Compound & Space group & Functional & Result \\
\hline
Y$_{4}$SbS$_{7}$ & Cm & ML-r²SCAN & bulk modulus 68 GPa \\
V$_{5}$Mg$_{2}$NaO$_{15}$ & P4bm & ML-r2SCAN shifted to the HSE06 gap & birefringence Δn at 589 nm 0.082 \\
Sr4VCr3C3O9 & I4mm & ML-r²SCAN & θ$_{D}$ (from mean phonon frequency) 740 K \\
ordered K$_{0.5}$Na$_{0.5}$CO$_{2}$F & P-1 & ML-r2SCAN shifted to the HSE06 gap & optical absorption edge at 10 μm⁻¹ (direct transitions only) 8.70 eV \\